# A fitted model's guesses for real and hypothetical materials (not simulated directly)

hexagonal K₂MnF₆ | ML-r²SCAN | static permittivity 5.96